Surrogate-model predictions

{"formula": "rhombohedral perovskite LaCuO3(01-12) on a tetragonal Ba2HfS4(001) substrate", "xc": "ML-r2SCAN+rVV10", "remark": "this method failed a lab check: work of separation", "work of separation W_sep [J/m^2]": 1.18}
{"formula": "orthorhombic SrHfO3(010) on a tetragonal AlInAs2(001) [zincblende (100)] substrate", "xc": "ML-r2SCAN+rVV10", "work of separation W_sep [J/m^2]": 1.28}
{"formula": "cubic LuMg(100) on a tetragonal HfSiS(001) substrate", "xc": "ML-r2SCAN+rVV10", "work of separation W_sep [J/m^2]": 1.76}
{"formula": "rhombohedral La4Ti3O12(0001) on an orthorhombic SrCaSi(001) substrate", "xc": "ML-r2SCAN+rVV10", "work of separation W_sep [J/m^2]": 1.07}
{"formula": "hexagonal MoSe2(0001) on a tetragonal BaCu2O2(100) substrate", "xc": "ML-r2SCAN+rVV10", "work of separation W_sep [J/m^2]": 0.57}
{"formula": "cubic YPt3(111) on a hexagonal TaS2(0001) substrate", "xc": "ML-r2SCAN+rVV10", "work of separation W_sep [J/m^2]": 1.99}
{"formula": "P63/mmc Ru(0001) on R-3m Tl2O(0001)", "xc": "ML-r2SCAN+rVV10", "remark": "this method failed a lab check: work of separation", "work of separation W_sep [J/m^2]": 1.55}
{"formula": "cubic AuZn(110) on a hexagonal HfB2(10-11) substrate", "xc": "ML-r2SCAN+rVV10", "work of separation W_sep [J/m^2]": 2.82}
{"formula": "monoclinic Ni3Sn4(001) on a cubic Fe3O4(111) substrate", "xc": "ML-r2SCAN+rVV10", "work of separation W_sep [J/m^2]": 2.29}
{"formula": "cubic AuZn(110) on an orthorhombic SrCaSi(100) substrate", "xc": "ML-r2SCAN+rVV10", "remark": "this method failed a lab check: work of separation", "work of separation W_sep [J/m^2]": 1.96}
{"formula": "orthorhombic BaPd(010) on a CuAu-I-type MnPt(001) substrate", "xc": "ML-r2SCAN+rVV10", "work of separation W_sep [J/m^2]": 1.8}
{"formula": "P-31m CaSb2O6(11-20) on Pnma Ca2Sn(100)", "xc": "ML-r2SCAN+rVV10", "work of separation W_sep [J/m^2]": 2.32}
{"formula": "tetragonal Zn3P2(001) on a tetragonal NdOBr(001) substrate", "xc": "ML-r2SCAN+rVV10", "work of separation W_sep [J/m^2]": 0.38}
{"formula": "face-centered cubic Pd(100) on a cubic ZrRh3(111) substrate", "xc": "ML-r2SCAN+rVV10", "work of separation W_sep [J/m^2]": 4.16}
{"formula": "cubic Mo3Ga(110) on a hexagonal Dy(0001) substrate", "xc": "ML-r2SCAN+rVV10", "work of separation W_sep [J/m^2]": 3.62}
{"formula": "L12 TmIn3(110) on a tetragonal TaP(001) substrate", "xc": "ML-r2SCAN+rVV10", "work of separation W_sep [J/m^2]": 3.36}
{"formula": "cubic K2PdCl6(111) on an orthorhombic SrGa2Te4(010) substrate", "xc": "ML-r2SCAN+rVV10", "work of separation W_sep [J/m^2]": 0.51}
{"formula": "FeB-type ZrGe(001) on a L12 NbRh3(110) substrate", "xc": "ML-r2SCAN+rVV10", "work of separation W_sep [J/m^2]": 3.69}
{"formula": "antifluorite Rh2P(110) on a cubic NaCl(100) substrate", "xc": "ML-r2SCAN+rVV10", "remark": "this method failed a lab check: work of separation", "work of separation W_sep [J/m^2]": 0.44}
{"formula": "tetragonal ZrSiS(001) on a tetragonal CuAu(110) substrate", "xc": "ML-r2SCAN+rVV10", "work of separation W_sep [J/m^2]": 1.01}
{"formula": "Pu2C3-type Y2C3(110) on a tetragonal CuInSe2(110) substrate", "xc": "ML-r2SCAN+rVV10", "remark": "this method failed a lab check: work of separation", "work of separation W_sep [J/m^2]": 2}
{"formula": "I41md NbP(001) on P63/mmc Hf(10-11)", "xc": "ML-r2SCAN+rVV10", "work of separation W_sep [J/m^2]": 4.32}
{"formula": "Im-3m Ra(110) on P3221 SiO2(10-10)", "xc": "ML-r2SCAN+rVV10", "remark": "this method failed a lab check: work of separation", "work of separation W_sep [J/m^2]": 2.6}
{"formula": "Im-3m K(100) on P4/nmm InBi(001)", "xc": "ML-r2SCAN+rVV10", "work of separation W_sep [J/m^2]": 0.99}
{"formula": "Ca(111)/Mo-ended Mo3Si(001) (A15 type)", "xc": "ML-r2SCAN+rVV10", "remark": "this method has passed no lab check, and failed one on pairs that react", "work of separation W_sep [J/m^2]": 2.21}
{"formula": "β-Li3Sb(111) on a rhombohedral TlBiTe2(0001) substrate", "xc": "ML-r2SCAN+rVV10", "work of separation W_sep [J/m^2]": 0.66}
{"formula": "hexagonal TiSe(10-10) on an orthorhombic NiGe(011) substrate", "xc": "ML-r2SCAN+rVV10", "work of separation W_sep [J/m^2]": 1.09}
{"formula": "body-centered cubic Li(110) on a hexagonal NiAs(10-11) substrate", "xc": "ML-r2SCAN+rVV10", "work of separation W_sep [J/m^2]": 2.19}
{"formula": "hexagonal NbN(10-12) on a hexagonal K3Sb(0001) substrate", "xc": "ML-r2SCAN+rVV10", "remark": "this method failed a lab check: work of separation", "work of separation W_sep [J/m^2]": 1.15}
{"formula": "Ca(111) on NaTaO3(120) (orthorhombic perovskite structure)", "xc": "ML-r2SCAN+rVV10", "remark": "this method failed a lab check: a work of adhesion's change between two substrates", "work of separation W_sep [J/m^2]": 1.36}
{"formula": "tetragonal RbAlF4(100) on a hexagonal ZnO(10-10) substrate", "xc": "ML-r2SCAN+rVV10", "work of separation W_sep [J/m^2]": 0.83}
{"formula": "B1 HoS(100) on a cubic Mo3Si(100) substrate", "xc": "ML-r2SCAN+rVV10", "work of separation W_sep [J/m^2]": 2.09}